Learned estimates of DFT results for known or invented materials (not first-principles results):

ML-DFT (r2SCAN) predicts that rhombohedral Ba3Sb2O8 in R-3m (T/K = 300) has a phonon thermal conductivity of the isotopically pure crystal of 0.93 W m⁻¹ K⁻¹. ML-r2SCAN, quasi-harmonic to first order predicts that monoclinic In3ScN4 in Cm has a mean linear thermal expansion coefficient at 300 K from r2SCAN of 3.5 10⁻⁶/K. ML-hybrid DFT (HSE06) gives rhombohedral SnNiY2O6 in R3 an optical dielectric constant of 3.96. ML-r2SCAN+rVV10 predicts that amorphous AlInSe (atomic ratio Al:In:Se = 45:21:34) (remark: a learned potential made the glass) has a modulus of elasticity of 55 GPa. ML-DFT (r2SCAN) predicts that the monoclinic Sc20Ga5Ge3Bi2O5 (20-1) surface in Pm has a γ_surf of 1.18 J/m2. ML-DD-RSH-CAM predicts that a S_Te center in rhombohedral HgTeS3 in R3c (remark: further charges may be stable) has a trap level E_t − E_v (0/1-) of 1.47 eV. ML-r2SCAN+rVV10 with HSE06 band edges gives R-3m Bi4Se3(0001) on P4/nmm BiOF(001) (remark: this method failed a lab check) a φ_Bn of 1.18 eV. ML-DFT (r2SCAN) predicts that rhombohedral Ni15Fe2Ca2 in R-3m has a plasma energy ħω_p of 3.61 eV. ML-DFT (r2SCAN) gives U4Nb3Al9Co in P4mm a shear modulus of 64 GPa. ML-DFT (r2SCAN) gives tetragonal AgPt4Ni in P4/mmm a predicted bandgap energy of 0.00 eV. ML-DFT (r2SCAN) gives an Os3Si gate on a-HfO2 (remark: a learned potential made the glass) an unrelaxed work of separation of 1.94 J/m2. ML-r2SCAN+rVV10 predicts that C2/c ZrMo2O8(20-1) on F-43m InP(100) (remark: this method failed a lab check) has a work of interfacial separation of 0.80 J/m2. ML-r2SCANh predicts that tetragonal GaAg3SiO5 in P-4 (remark: without LO-TO splitting) has a highest Γ-point phonon frequency of 952 cm^-1. ML-DFT (r2SCAN) gives rhombohedral WNb2Sr4O12 in R3m (remark: without LO-TO splitting) a highest Γ-point phonon frequency of 908 cm^-1. an ML model of the study of adsorption in HSE06 (starting from r2SCAN's structures) gives the cubic GaCuNi2 (110) surface in Fm-3m an adsorption energy E_ads of COOH calculated with the HSE06 hybrid functional of -1.14 eV. ML-DFT (r2SCAN) gives amorphous Si–Al–Sr–O–N (24.3 at.% Si, 9.3 at.% Al, 3.7 at.% Sr, 55.1 at.% O and 7.5 at.% N) (remark: a learned potential made the glass) a per-atom formation energy of -2.76 eV per atom. ML-DFT (r2SCAN) gives La2Mo2Si2C in C2/m a plasma energy ħω_p of 2.00 eV. ML-hybrid DFT (HSE06) gives interstitial F in ZnF2 in P42/mnm (remark: further charges may be stable) a trap level E_t − E_v (0/1-) of 1.66 eV. ML-DFT (r2SCAN) gives La3Cr3Si2C2 in Pmmm a predicted bandgap energy of 0.00 eV. ML-r2SCANh gives orthorhombic RaGe2O5 in Pnma an optical dielectric constant of 2.99. an ML model of a learned potential gives amorphous Si19Ga5Se76 a ρ of 3.55 g/cm^3. ML-r2SCAN+rVV10 on a learned potential's paths predicts that S hopping between interstitial positions in tetragonal In5CuS8 in P-42m (path: the easiest) has an activation energy for migration of 0.58 eV. ML-DFT (r2SCAN) predicts that tetragonal Co2HoGe2 in I4/mmm has a bulk modulus B_0 of 129 GPa. ML-DFT (r2SCAN) gives crystalline W3Zn on amorphous ZrO2 (remark: a learned potential made the glass; this method failed a lab check) an effective work function of 3.94 eV. ML-r2SCAN+rVV10 gives the Rh(001)–BaO-terminated BaTiO3(001) (cubic perovskite type) interface (remark: this method failed a lab check) a work of separation (WoS) of 0.96 J/m2. ML-hybrid DFT (HSE06) gives hexagonal Pb3Al24ZrMg2O43 in P6_3/mmc an optical dielectric constant of 3.28. ML-DFT (r2SCAN) predicts that a crystalline ReTa gate on a-ZrO2 (remark: a learned potential made the glass) has an unrelaxed work of separation of 3.78 J/m2. ML-HSE06 with spin–orbit coupling gives the AlSb0.25As0.75/In0.1875Al0.8125As0.1875Sb0.8125 heterojunction (substrate: GaSb(001)) (remark: this method failed a lab check) a conduction band offset (In0.1875Al0.8125As0.1875Sb0.8125 relative to AlAs0.75Sb0.25) of 0.54 eV. ML-r2SCAN+rVV10 with HSE06 band edges gives LaAlO3(11-20) [R-3c] covered by TbZn(110) [Pm-3m] (remark: this method failed a lab check; 4f levels left out) a φ_Bn of 0.82 eV. ML-r2SCAN+rVV10 predicts that monoclinic SnSc4AsSe2 in P2/m has a plasma energy ħω_p of 3.61 eV. ML-DFT (r2SCAN) predicts that the cubic Sn5Mg6P12 (110) surface in I-43m (from the bulk band edges) has an ionisation energy of 5.32 eV. ML-DFT (r2SCAN) predicts that a PtGa2 contact on AlGaSb2(001) has an energy per unit interface area of 0.58 J/m2.